Output of a DFT surrogate (not calculations)

With ML-HSE06+SOC, we obtain for Al0.5Ga0.5As/Zn0.1875Mg0.8125S0.3125Se0.6875 on Cd0.875Mg0.125S(001) (remark: this method failed a lab check) a band offset VBM(Al0.5Ga0.5As) − VBM(Zn0.1875Mg0.8125S0.3125Se0.6875) of 1.7 eV.

Calculations on the AlAs0.0625P0.9375/Al0.25Ga0.75P heterojunction, coherently strained to (001)-oriented AlP with ML-HSE06+SOC (remark: this method failed a lab check) yield a band offset VBM(AlAs0.0625P0.9375) − VBM(Al0.25Ga0.75P) of -0.4 eV.

Calculations on the GaAs/Al0.5Ga0.5Sb heterojunction, coherently strained to (001)-oriented InAs with ML-HSE06+SOC (remark: this method failed a lab check) yield a band offset VBM(GaAs) − VBM(Al0.5Ga0.5Sb) of -0.1 eV.

With ML-HSE06+SOC, we obtain for the Si/Si0.59375Ge0.40625 heterojunction, coherently strained to (110)-oriented GaAs (remark: this method failed a lab check) a band offset VBM(Si) − VBM(Si0.59375Ge0.40625) of -0.2 eV.

With ML-HSE06+SOC, we obtain for the GaAs0.4375P0.5625/ZnS0.8125Te0.1875 heterojunction, coherently strained to (001)-oriented GaAs (remark: this method failed a lab check) a band offset VBM(GaAs0.4375P0.5625) − VBM(ZnS0.8125Te0.1875) of 0.6 eV.

Calculations on the Si0.625Ge0.34375Sn0.03125/Si0.59375Ge0.40625 heterojunction, coherently strained to (110)-oriented Si0.5Ge0.5 with ML-HSE06+SOC (remark: this method failed a lab check) yield a band offset VBM(Si0.625Ge0.34375Sn0.03125) − VBM(Si0.59375Ge0.40625) of 0.0 eV.

With ML-HSE06+SOC, we obtain for the Cd0.9375Mg0.0625S/In0.875Ga0.125As heterojunction, coherently strained to (001)-oriented InP (remark: this method failed a lab check) a band offset VBM(Cd0.9375Mg0.0625S) − VBM(In0.875Ga0.125As) of -1.5 eV.

Calculations on the Sn/Si0.1875Ge0.75Sn0.0625 heterojunction, coherently strained to (001)-oriented Si0.5Ge0.5 with ML-HSE06+SOC (remark: this method failed a lab check) yield a band offset VBM(Sn) − VBM(Si0.1875Ge0.75Sn0.0625) of 0.2 eV.

Calculations on the In0.5Al0.1875Ga0.3125Sb/AlSb heterojunction, coherently strained to (110)-oriented InAs0.1875Sb0.8125 with ML-HSE06+SOC (remark: this method failed a lab check) yield a band offset VBM(In0.5Al0.1875Ga0.3125Sb) − VBM(AlSb) of 0.3 eV.

Calculations on the In0.4375Al0.5625As0.625Sb0.375/Al0.75Ga0.25As0.0625Sb0.9375 heterojunction, coherently strained to (001)-oriented In0.4375Ga0.5625Sb with ML-HSE06+SOC (remark: this method failed a lab check) yield a band offset VBM(In0.4375Al0.5625As0.625Sb0.375) − VBM(Al0.75Ga0.25As0.0625Sb0.9375) of -0.1 eV.

With ML-HSE06+SOC, we obtain for the Zn0.0625Cd0.9375Se/Hg0.0625Cd0.9375Se heterojunction, coherently strained to (001)-oriented InP (remark: this method failed a lab check) a band offset VBM(Zn0.0625Cd0.9375Se) − VBM(Hg0.0625Cd0.9375Se) of -0.1 eV.

Calculations on the In0.0625Ga0.9375As0.75P0.25/In0.0625Al0.9375As heterojunction, coherently strained to (001)-oriented InP with ML-HSE06+SOC (remark: this method failed a lab check) yield a band offset VBM(In0.0625Ga0.9375As0.75P0.25) − VBM(In0.0625Al0.9375As) of 0.5 eV.

With ML-HSE06+SOC, we obtain for the CdS0.625Te0.375/Cd0.125Mg0.875S0.4375Te0.5625 heterojunction, coherently strained to (001)-oriented InAs (remark: this method failed a lab check) a band offset VBM(CdS0.625Te0.375) − VBM(Cd0.125Mg0.875S0.4375Te0.5625) of 0.3 eV.

Calculations on Al0.1875Ga0.8125As/In0.25Al0.0625Ga0.6875As on InP(001) with ML-HSE06+SOC (remark: this method failed a lab check) yield a band offset VBM(Al0.1875Ga0.8125As) − VBM(In0.25Al0.0625Ga0.6875As) of 0.0 eV.

Calculations on the GaSb/GaAs0.1875Sb0.8125 heterojunction, coherently strained to (001)-oriented In0.6875Ga0.3125As with ML-HSE06+SOC (remark: this method failed a lab check) yield a band offset VBM(GaSb) − VBM(GaAs0.1875Sb0.8125) of 0.1 eV.

Calculations on the Zn0.9375Mg0.0625S/Si0.03125Ge0.96875 heterojunction, coherently strained to (110)-oriented GaAs with ML-HSE06+SOC (remark: this method failed a lab check) yield a band offset VBM(Zn0.9375Mg0.0625S) − VBM(Si0.03125Ge0.96875) of -2.0 eV.